Surrogate-model predictions

With ML-predicted HSE06, we obtain for interstitial vanadium adjacent to a Si self-interstitial in Si a complex binding energy for Siᵢ¹⁻ + vanadiumᵢ⁰ -> (Siᵢ–vanadiumᵢ)¹⁻ (energy cost of separating the pair) of 2.45 eV.
Calculations on Nb on Ti's site next to Zr on Sr's site in tetragonal SrTiO3 in I4/mcm with surrogate HSE06 yield a complex binding energy for Fermi energy at the conduction band edge (energy cost of separating the pair) of -0.01 eV.
With ML-predicted HSE06, we obtain for interstitial Co adjacent to B on the Al site in AlN (remark: shallow levels aren't counted) a (0/1−) defect level above the top of the valence band of 5.01 eV.
Calculations on N on the O site adjacent to Ca on the Hf site in ferroelectric orthorhombic HfO₂ with estimated HSE06 (remark: shallow levels aren't counted) yield a (0/1−) defect level above the top of the valence band of 2.25 eV.
Calculations on interstitial Li adjacent to S on the O site in rutile GeO₂ in No. 136 with estimated HSE06 yield a complex binding energy for S_{O}²⁺ + Liᵢ¹⁺ -> (S_{O}–Liᵢ)³⁺ (energy cost of separating the pair) of -0.32 eV.
Calculations on a vacancy on the O sublattice adjacent to a vacancy on the Mg sublattice in MgO with estimated HSE06 (remark: shallow levels aren't counted) yield a (0/1−) defect level above the top of the valence band of 3.79 eV.
Calculations on As on P's site next to Ga on P's site in zinc-blende InP in F-43m with ML-HSE06 yield a complex binding energy for neutral defects (energy cost of separating the pair) of 0.23 eV.
Calculations on interstitial H adjacent to Fe on the Si site in hafnon (HfSiO₄) with ML-predicted HSE06 (remark: shallow levels aren't counted) yield a (3+/2+) defect level above the top of the valence band of 0.02 eV.
With estimated HSE06, we obtain for P on the As site adjacent to As on the Ga site in GaAs (remark: shallow levels aren't counted) a (2+/1+) defect level below the bottom of the conduction band of 1.1 eV.
Calculations on interstitial F adjacent to Co on a lattice site in Ge with ML-estimated HSE06 (remark: shallow levels aren't counted) yield a (1+/1−) defect level above the top of the valence band of 0.14 eV.
Calculations on interstitial Be next to interstitial Mn in 3C-SiC in F-43m with ML-predicted HSE06 yield a complex binding energy for Beᵢ²⁺ + Mnᵢ⁰ + e⁻ -> (Beᵢ–Mnᵢ)¹⁺ (energy cost of separating the pair) of 1.31 eV.
Calculations on interstitial Li adjacent to N on the O site in cuprite Cu₂O with ML-HSE06 yield a complex binding energy for N_{O}¹⁻ + Liᵢ¹⁺ -> (N_{O}–Liᵢ)⁰ (energy cost of separating the pair) of 0.83 eV.
Calculations on Ca migration by the interstitial mechanism in BN in F-43m (zinc-blende, charge +2) with estimated r²SCAN yield a migration barrier of 2.14 eV.
With estimated HSE06, we obtain for Y on Ga's site next to interstitial O in beta-Ga2O3 in C2/m (remark: shallow levels aren't counted) a (1+/0) defect level above the top of the valence band of 1.41 eV.
Calculations on interstitial vanadium adjacent to an O self-interstitial in bixbyite In₂O₃ with estimated HSE06 (remark: shallow levels aren't counted) yield a (3+/1+) defect level above the top of the valence band of 1.19 eV.
Calculations on F hopping between interstitial positions in bixbyite Sc₂O₃ (1+ charge state) with estimated r²SCAN yield a migration barrier of 2.11 eV.
With ML-HSE06, we obtain for interstitial Co adjacent to C on the O site in rutile SnO₂ a complex binding energy for neutral defects (energy cost of separating the pair) of 2.11 eV.
Calculations on Li on Si's site next to interstitial O in beta-Si3N4 in P63/m with ML-HSE06 yield a complex binding energy for Li_{Si}³⁻ + Oᵢ⁰ -> (Li_{Si}–Oᵢ)³⁻ (energy cost of separating the pair) of 1.02 eV.
Calculations on interstitial N adjacent to Al on a lattice site in cubic diamond (C) with ML-predicted HSE06 (remark: shallow levels aren't counted) yield a (1+/0) defect level above the top of the valence band of 0.76 eV.
With ML-predicted HSE06, we obtain for Ca on the Si site adjacent to As on the Si site in quartz (SiO₂) in No. 154 (remark: shallow levels aren't counted) a (2+/1+) defect level below the bottom of the conduction band of 7.23 eV.
Calculations on interstitial Cr adjacent to interstitial Cr in zircon-type ZrSiO₄ with estimated HSE06 yield a complex binding energy for Crᵢ¹⁺ + Crᵢ²⁺ -> (Crᵢ–Crᵢ)³⁺ (energy cost of separating the pair) of -0.08 eV.
Calculations on Cr migration by the interstitial mechanism in ZrO2 in P42/nmc (tetragonal, charge +3) with surrogate r²SCAN yield a migration barrier of 2.47 eV.
With ML-estimated HSE06, we obtain for Li on the Al site adjacent to Hf on the Al site in theta-Al₂O₃ a complex binding energy for Hf_{Al}¹⁺ + Li_{Al}¹⁺ -> (Hf_{Al}–Li_{Al})²⁺ (energy cost of separating the pair) of -0.15 eV.
With estimated HSE06, we obtain for interstitial Cl adjacent to P on the O site in anatase TiO₂ in No. 141 a complex binding energy for P_{O}³⁺ + Clᵢ¹⁺ -> (P_{O}–Clᵢ)⁴⁺ (energy cost of separating the pair) of 0.63 eV.
With estimated HSE06, we obtain for Ge on Zn's site next to Sn on Zn's site in wurtzite ZnO in P63mc a complex binding energy for Ge_{Zn}⁰ + Sn_{Zn}¹⁺ + e⁻ -> (Ge_{Zn}–Sn_{Zn})⁰ (energy cost of separating the pair) of 0.27 eV.
With ML-predicted HSE06, we obtain for Si on the W site adjacent to Ga on the W site in 2H-WSe₂ in No. 194 (remark: shallow levels aren't counted) a (2−/3−) defect level above the top of the valence band of 0.94 eV.
Calculations on Ni hopping between interstitial positions in GaP (2+ charge state) with surrogate HSE06 yield a migration barrier of 0.9 eV.
Calculations on In on the Hf site adjacent to Be on the Hf site in ordered Hf₀.₅Zr₀.₅O₂ in No. 7 (atomically ordered alloy) with surrogate HSE06 yield a complex binding energy for Be_{Hf}⁰ + In_{Hf}¹⁻ -> (Be_{Hf}–In_{Hf})¹⁻ (energy cost of separating the pair) of 0.93 eV.
With estimated r²SCAN, we obtain for Nb hopping between interstitial positions in tetragonal SnO (5+ charge state) a migration barrier of 1.38 eV.
Calculations on Al hopping between interstitial positions in zincblende ZnS (1+ charge state) with estimated r²SCAN yield a migration barrier of 1.05 eV.
With estimated HSE06, we obtain for Sr hopping between interstitial positions in ZnSe (2+ charge state) a migration barrier of 1.28 eV.
Calculations on Y on the La site adjacent to Ba on the La site in A-type La₂O₃ with ML-HSE06 yield a complex binding energy for Fermi energy at mid-gap (energy cost of separating the pair) of 0.11 eV.